Surrogate-model predictions

Calculations on P4/mmm MnIr(112) on P6/mmm CoSn(20-21) with estimated r2SCAN+rVV10 yield a work of separation (WoS) of 3.4 J/m2.